Estimates, from a fitted model

Columns: ML-estimated modulus of elasticity [gigapascals]; ML-estimated enthalpy of formation from the elements [eV/atom]
CuBi0.96Sb0.04SeO: 79, -0.72
Ti0.2V0.8C: 473, -0.63
Ti0.95Re0.05Au4: 121, -0.23
TiYb3: 33.0, 0.00
Ba0.92Ni4Sb10.18Sn1.82: 107, -0.31
SiIn4H10N4: 31.3, -0.19
Mn2Ge2Cd: 114, -0.11
P213 Al3CoSi0.6Sn0.4: 171, -0.37
thulium(III) telluride: 58, -1.51
VAl: 183, -0.26
Ba2Pt(SH)8: 25.3, -0.75
DyRh3C: 191, -0.56
HfTaTiMoN4: 404, -1.36
Pd2.99Rh3.01: 234, 0.03
MoAl2O6: 327, -2.74
MnAlSi2: 233, -0.28
Yb2Dy2Lu2Si6O21: 191, -3.53
Sm2Hf2O7: 235, -3.84
terbium(III) selenide (R-3m): 75, -2.11
Zr3SnSi2: 203, -0.92
HfZnNi2Sb2: 134, -0.57
P-3m1 Sr(HSe)2: 24.4, -0.96
AgC3N2: 16.5, 0.51
ZrScNO: 296, -2.66